All values below are estimates from a machine-learned model of what the named method would give, not calculations or measurements. Some random noise has been added.

Next is the RuAl(110)/β-YF3-type YF3(111) interface with H at a coverage of 3/4 ML (remark: this method failed a lab check: a work of adhesion's change between two substrates), where surrogate r2SCAN+rVV10 puts the relaxed work of separation (impurity left on the energetically preferred surface) at 0.5 J/m².
Here the binding energy (cost of moving the two defects far apart, all species neutral) for a complex of substitutional Cl and a monovacancy at nearest-neighbour separation in C is given by surrogate HSE06 as about 10.8 eV.
In surrogate HSE06, the neutral complex binding energy associated with substitutional Si on the As site directly beside a single Se atom replacing As in BAs (F-43m) is 1.5 eV.
At the surrogate HSE06 level, the binding energy (cost of moving the two defects far apart, all species neutral) for a single As atom replacing N paired with interstitial Cl at nearest-neighbour distance in wurtzite GaN is 0.6 eV.
As for Cu on the Al sublattice in the first coordination shell of an interstitial Cu atom in α-Al2O3 (remark: all defects neutral), the defect-defect binding energy with surrogate HSE06 comes out at about 6.14 eV.
Our surrogate r2SCAN estimate of the segregation energy (best interface site versus semiconductor bulk, negative values favour pile-up) for Ga substituting for Si at the buried interface of W-covered Si(001) (remark: an idealized interface) is -0.7 eV.
Surrogate HSE06 defect binding energy (pair and separate parts all uncharged, positive means bound) for SiGe with an interstitial Hf atom sitting right next to one Na atom in an interstitial position: about 1.23 eV.
Within surrogate HSE06, the defect binding energy (pair and separate parts all uncharged, positive means bound) for the Hf_Mo substitutional defect paired with Si on the S sublattice at nearest-neighbour distance in monolayer MoS2 comes to about 0.5 eV.
Next is a pair of adjacent defects in Si (Fd-3m) comprising Pt substituting for Si and the Ti interstitial, where surrogate HSE06 puts the association energy (energy released on pairing, with all species neutral) at 1.7 eV.
If you need the relaxed work of adhesion for Pb(111) in contact with B-ended aluminium diboride-type VB2(0001) across an interface containing a sheet density of 4.3e14 N atoms per cm² (remark: not checked against measurements), surrogate r2SCAN gives 0.75 J/m2.
The table lists the surrogate HSE06 pair stabilization energy (energy saved by combining two neutral defects into a neutral complex) for Ga on a host lattice site in the first coordination shell of the Nb interstitial in Si (Fd-3m) as about 1.55 eV.
Surrogate r2SCAN predicts the energy of segregation (dopant at the optimal interface site minus dopant in the semiconductor) for Ga substituting for Si where Pt (fcc) meets Si(110) (remark: an idealized interface) to be -1.1 eV.
At the surrogate r2SCAN level, the segregation energy (energy change on moving the dopant from inside the semiconductor to its most stable interface site) for substitutional N on the Si site where Au3Zn meets Si(111) (remark: an idealized interface) is about -1.4 eV.
The surrogate r2SCAN+rVV10 functional places the interfacial work of separation (both surfaces relaxed, impurity retained by the one that binds it more strongly) for the Tl(0001)/B-ended TaB2(0001) (aluminium diboride structure) interface with O at a coverage of 0.57 ML (remark: this method has passed no lab check, and failed one on pairs that react) at 1.20 J/m2.
Here the pair binding strength (energy by which the neutral pair lies below its separate neutral constituents) for a pair of adjacent defects in SiGe comprising one Ni atom in an interstitial position and O at a site normally held by Ge is given by surrogate HSE06 as 2.11 eV.
Checked the surrogate HSE06 binding energy (neutral pair relative to its separate neutral parts, positive if bound) for an interstitial Ru atom adjacent to substitutional C on the As site in AlAs (F-43m) and got 1.4 eV.
The value we adopt for the surrogate HSE06 association energy (energy released on pairing, with all species neutral) of a complex of an interstitial Ti atom and B on the Ti sublattice at nearest-neighbour separation in anatase TiO2 is about 4.30 eV.
